compound & theory & remark & static relative permittivity \\
\hline
amorphous Sb26Ga28Se35S11 & ML-r²SCAN & a learned potential made the glass & 19.7 \\